Compound & Space group & Case & Theory & Remark & Result \\
\hline
BrO$_4$Pb$_2$Tb & #123 & Zr-on-Tb substitution, in the growth limit that most favours this defect & ML-r²SCAN with HSE06 band edges & further charges may be stable & formation energy with Fermi level in mid gap -0.1 eV \\
MgMo2O7 & P21/c & interstitial H & an ML model of the study of a defect (r²SCAN, against HSE06's band edges) & further charges may be stable & defect's formation energy in mid-gap, under the growth that favours it 0.3 eV \\
BN & P6$_3$mc & Cr substitutional on B & an ML model of the study of a defect (r²SCAN, against HSE06's band edges) & further charges may be stable & defect's formation energy in mid-gap, under the growth that favours it 4.3 eV \\
RbNaLaNbO$_5$ & P4/nmm & Sn substitutional on Nb, at the allowed chemical potentials that minimize its formation energy & ML-r²SCAN with HSE06 band edges & further charges may be stable & formation energy with Fermi level in mid gap -0.5 eV \\
RaHf$_6$Th$_3$Si$_3$CO$_{27}$ & I$\bar{4}$2m & O self-interstitial, at the allowed chemical potentials that minimize its formation energy & ML-r²SCAN with HSE06 band edges & further charges may be stable & formation energy with Fermi level in mid gap 1.2 eV \\
Sr$_2$Al$_6$O$_{11}$ & Pnnm & Li substitutional on Sr, at the allowed chemical potentials that minimize its formation energy & ML-r²SCAN with HSE06 band edges & further charges may be stable & formation energy with Fermi level in mid gap 0.7 eV \\
Si$_2$Ag$_2$Se$_3$S$_2$ & P$\bar{3}$1m & P substitutional on Se & an ML model of the study of a defect (r²SCAN, against HSE06's band edges) & further charges may be stable & defect's formation energy in mid-gap, under the growth that favours it 0.9 eV \\
Mg$_3$BN$_3$ & P4/mmm & Te substitutional on N & an ML model of the study of a defect (r²SCAN, against HSE06's band edges) & further charges may be stable & defect's formation energy in mid-gap, under the growth that favours it 3.6 eV \\
Mg2GeO4 & Pnma & C on O's site, in the growth that favours it most & ML-r²SCAN with HSE06 band edges & further charges may be stable & formation energy with Fermi level in mid gap 5.3 eV \\
SrLaAlHfO$_6$ & R3 & Ag at an interstitial site & an ML model of the study of a defect (r²SCAN, against HSE06's band edges) & further charges may be stable & defect's formation energy in mid-gap, under the growth that favours it 6.3 eV \\
Co$_2$HgGeS$_4$ & Pmn2$_1$ & N at an interstitial site & an ML model of the study of a defect (r²SCAN, against HSE06's band edges) & further charges may be stable & defect's formation energy in mid-gap, under the growth that favours it 3.3 eV \\
Nb3SBr7 & P3m1 & Cl on Br's site, in the growth that favours it most & ML-r²SCAN+rVV10 with HSE06 band edges & further charges may be stable & formation energy with Fermi level in mid gap 0.0 eV \\
I2Te2S & R-3m & S vacancy, in the growth that favours it most & ML-r²SCAN+rVV10 with HSE06 band edges & further charges may be stable & formation energy with Fermi level in mid gap 0.7 eV \\
Ag$_{24}$CAs$_7$HS$_{31}$ & Cm & missing C atom, at the allowed chemical potentials that minimize its formation energy & ML-r²SCAN+rVV10 with HSE06 band edges & further charges may be stable & formation energy with Fermi level in mid gap 0.6 eV \\
TeS$_2$ & P2$_1$2$_1$2$_1$ & Nb substitutional on S, at the allowed chemical potentials that minimize its formation energy & ML-r²SCAN+rVV10 with HSE06 band edges & further charges may be stable & formation energy with Fermi level in mid gap 3.6 eV \\
Ba$_4$Na$_2$VTcO$_{11}$ & Amm2 & antisite Ba on the Tc sublattice, at the allowed chemical potentials that minimize its formation energy & ML-r²SCAN with HSE06 band edges & further charges may be stable & formation energy with Fermi level in mid gap 5.2 eV \\